BeTa2O6 in Pbcn, Ta interstitial
functional: ML-r2SCAN with HSE06 band edges
remark: further charges may be stable
transition level ε(0/−) measured from the VBM: 4.42 eV

V2GaC(0001) deposited on Ca2Ge(001)
functional: ML-r2SCAN+rVV10
remark: this method failed a lab check
interface separation energy: 2.26 J/m^2

Cu2MnTe2 (0001) surface in P-3m1, from the bulk band edges
functional: ML-r2SCAN
ionisation energy: 4.69 eV

junction between Ca0.5Ba0.5TiO3 and Ag0.5K0.5TaO3, strained to KTaO3 (001)
functional: an ML model of a dielectric-dependent hybrid with spin–orbit coupling
remark: this method failed a lab check
Ec(K0.5Ag0.5TaO3) - Ec(Ba0.5Ca0.5TiO3): 0.20 eV

HoTm in P4/mmm
functional: ML-r2SCAN
ωp: 3.62 eV

BiAsTeI2 in R3m
functional: ML-r2SCAN+rVV10
electron effective mass m*: 0.225 mₑ

Ag(001) on YF3(010) (β-YF3 structure)
functional: ML-r2SCAN+rVV10 with HSE06 band edges
barrier height ΦBn: 3.53 eV

Ga4Cr2O9 in P-3c1
functional: ML-r2SCAN
elastic shear modulus: 111 GPa

FeSn2SbO8 in Immm, (110) surface, from the bulk band edges
functional: ML-r2SCAN+U
ionisation energy: 8.06 eV

Rh(100)/BaPdS2(110) contact
functional: ML-r2SCAN+rVV10 with HSE06 band edges
remark: this method failed a lab check
barrier height ΦBn: 0.03 eV

Ca2Sb2Te5 in P212121, (011) surface
functional: ML-r2SCAN
ionisation energy: 5.04 eV

CaY3Se4 in Pm-3m
functional: ML-r2SCAN+rVV10
formation enthalpy: -2.11 eV per atom

(Gd,Mo)Ox-inserted amorphous SiO2/HfO2 (inserted cations: 75% Gd, 25% Mo)
functional: ML-r2SCAN
remark: a learned potential made the glass; this method failed a lab check; the HfO2 is largely crystalline
shift in threshold voltage: -0.335 V

Sc4Zr4C7 in I4/mmm, (101) surface
functional: ML-r2SCAN+rVV10
workfunction: 3.48 eV

Ba5Ga2N4 in Cmce
functional: ML-HSE06
predicted band gap Eg: 0.00 eV

YRh2 on Si(111)
functional: ML-r2SCAN with HSE06 band edges
remark: this method failed a lab check
barrier height ΦBn: 0.53 eV

La3TaO7(110) deposited on MgSe(100)
functional: ML-r2SCAN+rVV10
remark: this method failed a lab check
interface separation energy: 0.90 J/m^2

junction between Ge and Ga0.1875Al0.8125As, strained to Ge (001)
functional: ML-HSE06 with spin–orbit coupling
remark: this method failed a lab check
Ec(Al0.8125Ga0.1875As) - Ec(Ge): 0.08 eV

titanium niobium oxide (012) surface in P1, from the bulk band edges
functional: ML-HSE06
ionisation energy: 8.50 eV

Hf(10-10) contact to 1L-GaTe
functional: ML-r2SCAN+rVV10 with HSE06 band edges
remark: this method failed a lab check
barrier height ΦBn: 1.20 eV

Rb2AgInF6 in P21/c
functional: ML-HSE06
low-frequency dielectric constant: 7.9

junction between KNb0.75Ta0.25O3 and Ba0.5Sr0.5Zr0.75Sn0.25O3, strained to SrTiO3 (001)
functional: an ML model of a dielectric-dependent hybrid with spin–orbit coupling
remark: this method failed a lab check
Ev(KTa0.25Nb0.75O3) - Ev(Ba0.5Sr0.5Zr0.75Sn0.25O3): 0.28 eV

Cs3AgS2 in Ibam
functional: ML-r2SCAN
ε_inf: 3.76

amorphous Si52Nd48 oxynitride with 10% N
functional: ML-r2SCAN
remark: a learned potential made the glass
predicted bandgap energy with band tails included: 3.86 eV

Pb(110) deposited on ScPdSb(110)
functional: ML-r2SCAN+rVV10
remark: this method failed a lab check
interface separation energy: 1.35 J/m^2

Ta8Ti8FeO34 in Cmc21
functional: ML-r2SCAN
formation enthalpy: -3.14 eV per atom

SnLu2Te4 in Amm2
functional: ML-r2SCAN
formation enthalpy: -1.14 eV per atom

monolayer TiS3 on Mo(100)
functional: ML-r2SCAN+rVV10
rigid work of separation: 5.97 J/m^2

YNiTiS5 in P-6m2
functional: ML-r2SCAN
remark: without LO-TO splitting
maximum zone-center phonon frequency (no LO-TO splitting): 429 1/cm

Co(0001) on Mo-ended Mo2B(001) (CuAl2 structure)
functional: ML-r2SCAN+rVV10
remark: this method failed a lab check
work of interfacial separation per unit area: 5.02 J/m^2

W host with Tl solute at T = 550 K
functional: ML-r2SCAN
ΔG_seg (bulk → GB): -1.90 eV

NaMgSe2 (001) surface in P21/c
functional: ML-r2SCAN
ionisation energy: 4.31 eV